Q: What does ML-r²SCAN give for indium rhodium germanide (InRhGe4) (Cmmm)?
A: The product of resistivity and mean free path is 20 ×10⁻¹⁶ Ω m².

Q: What does ML-r²SCAN give for BaSr2Mg2Sn2 intermetallic (Immm)?
A: The single-crystal elastic constant C12 is 15 GPa.

Task: estimate the ML-r²SCAN result for Nb3Sr4Ga2 (C2/m).
Answer: density of electronic states at ε_F 0.61 per eV per atom

Q: What does ML-r²SCAN+rVV10 shifted to the HSE06 gap give for C35H24N2O14In2 (P-1)?
A: The birefringence at a wavelength of 589 nm is 0.4.

Q: What does ML-r²SCAN give for CaHfPt2 intermetallic (P4/mmm)?
A: The ε″ (interband, 1.5 eV) is 16.

Task: estimate the ML-r²SCAN result for Sc3ZrP4 (Pm-3m).
Answer: predicted band gap including spin-orbit coupling 0.0 eV

Q: What does ML-r²SCAN+U give for Ti3Mn4Ge3TeO20 (Cm)?
A: The magnetic moment is 0.00 μ_B/atom.

Task: estimate the ML-r²SCAN result for Ta4InC2Se (P-6m2).
Answer: single-crystal elastic constant C33 277 GPa

Q: What does ML-r²SCAN+rVV10 give for Cu6Sb2Au3Se3S8 (P-3m1)?
A: The single-crystal elastic constant C33 is 87 GPa.

Q: What does ML-r²SCAN give for Lu2CPb (R-3m)?
A: The perceptual lightness L* is 77.

Q: What does ML-r²SCAN give for Fe8Pd intermetallic (I4/mmm)?
A: The energy width ΔE of the hyperbolic window is 0.00 eV.